crystal; theory; remark; electron injection barrier [eV]
Cmcm TaB(010) on P-4m2 InGaAs2(100) [zincblende (110)]; ML-r²SCAN+rVV10 with HSE06 band edges; this method failed a lab check; 0.1
R-3m Bi3Se4(0001) on P63/mmc BaAgP(10-10); ML-r²SCAN+rVV10 with HSE06 band edges; this method failed a lab check; 0.8
Os (10-10) [P6_3/mmc] on top of Sb2S3 (101) [Pnma]; ML-r²SCAN+rVV10 with HSE06 band edges; this method failed a lab check; 1.1
Pm-3m ThRh3(110) on Fd-3m C(111); ML-r²SCAN+rVV10 with HSE06 band edges; this method failed a lab check; 4.2
Nb (110) [Im-3m] on top of MgO (100) [Fm-3m]; ML-r²SCAN+rVV10 with HSE06 band edges; this method failed a lab check; 2.6
HfB2 (11-20) [P6/mmm] on top of Ba2ZrSe4 (001) [I4/mmm]; ML-r²SCAN+rVV10 with HSE06 band edges; this method failed a lab check; -0.7
Zr (0001) [P6_3/mmc] on top of BaZnOS (110) [Cmcm], fit 3; ML-r²SCAN+rVV10 with HSE06 band edges; this method failed a lab check; 1.2
Pt3Si (10-1) [C2/m] on top of LaP (100) [Fm-3m]; ML-r²SCAN+rVV10 with HSE06 band edges; this method failed a lab check; -0.3
Pnnm CuSe2(010) on R-3m Sb2Te3(0001); ML-r²SCAN+rVV10 with HSE06 band edges; this method failed a lab check; 0.2
Ir (100) [Fm-3m] on top of CuInSe2 (101) [I-42d]; ML-r²SCAN+rVV10 with HSE06 band edges; this method failed a lab check; 0.1
Zr3AlN (021) [Cmcm] on top of MgO (100) [Fm-3m]; ML-r²SCAN+rVV10 with HSE06 band edges; this method failed a lab check; 2.3
Fd-3m LaNi2(111) on F-43m ZnS(100); ML-r²SCAN+rVV10 with HSE06 band edges; this method failed a lab check; 1.2
IrO2 (110) [P4_2/mnm] on top of AlSb (110) [F-43m]; ML-r²SCAN+rVV10 with HSE06 band edges; this method failed a lab check; 1.1
P63/mmc Sm(0001) on Ia-3d Y3Al5O12(110); ML-r²SCAN+rVV10 with HSE06 band edges; "this method failed a lab check; 4f levels left out"; 1.3
CuAl2 (110) [I4/mcm] on top of LiCl (100) [Fm-3m]; ML-r²SCAN+rVV10 with HSE06 band edges; this method failed a lab check; 3.8
GdSb (100) [Fm-3m] on top of AgLaOS (102) [P4/nmm]; ML-r²SCAN+rVV10 with HSE06 band edges; "this method failed a lab check; 4f levels left out"; 0.8
NbAs2 (001) [C2/m] on top of BN (0001) [P6_3/mmc]; ML-r²SCAN+rVV10 with HSE06 band edges; this method failed a lab check; 2.0
Zr9S2 (001) [I4_1/amd] on top of InSe (0001) [P6_3/mmc]; ML-r²SCAN+rVV10 with HSE06 band edges; this method failed a lab check; 0.7
CuMnAs (001) [P4/nmm] on top of MgSiAs2 (100) [I-42d], fit 4; ML-r²SCAN+rVV10 with HSE06 band edges; this method failed a lab check; 1.0
I4/m Ti5Te4(110) on P63/mmc InSe(0001); ML-r²SCAN+rVV10 with HSE06 band edges; this method failed a lab check; -0.3
NbGa3 (112) [I4/mmm] on top of SrBi2O4 (100) [C2/m]; ML-r²SCAN+rVV10 with HSE06 band edges; this method failed a lab check; 0.8
Sn (101) [I4_1/amd] on top of NaF (100) [Fm-3m], fit 2; ML-r²SCAN+rVV10 with HSE06 band edges; this method failed a lab check; 4.0
Cu (111) [Fm-3m] on top of SnSe (100) [Pnma]; ML-r²SCAN+rVV10 with HSE06 band edges; this method failed a lab check; 0.2
Sb2Te (0001) [P-3m1] on top of La2TiO5 (100) [Pnma], fit 3; ML-r²SCAN+rVV10 with HSE06 band edges; this method failed a lab check; 2.5
HoTe (100) [Fm-3m] on top of AlN (10-10) [P6_3mc], fit 2; ML-r²SCAN+rVV10 with HSE06 band edges; "this method failed a lab check; 4f levels left out"; 2.2
Cu (110) [Fm-3m] on top of AlTaO4 (010) [Pbcn]; ML-r²SCAN+rVV10 with HSE06 band edges; this method failed a lab check; 1.1
I41/amd Mo2N(001) on I41/amd TiO2(101); ML-r²SCAN+rVV10 with HSE06 band edges; this method failed a lab check; 0.2
TiSi2 (010) [Cmcm] on top of AgIn5Se8 (001) [P-42m]; ML-r²SCAN+rVV10 with HSE06 band edges; this method failed a lab check; 0.2
Fd-3m HfMo2(100) on I-42d AgInS2(110); ML-r²SCAN+rVV10 with HSE06 band edges; this method failed a lab check; 0.1
LaRh (010) [Cmcm] on top of PbTiO3 (100) [P4mm]; ML-r²SCAN+rVV10 with HSE06 band edges; this method failed a lab check; 0.3
NbIr3 (100) [Pm-3m] on top of BaMg2P2 (0001) [P-3m1]; ML-r²SCAN+rVV10 with HSE06 band edges; this method failed a lab check; 0.1
Ta3Al2C (110) [P4_132] on top of Sr2TiO4 (001) [I4/mmm]; ML-r²SCAN+rVV10 with HSE06 band edges; this method failed a lab check; -0.1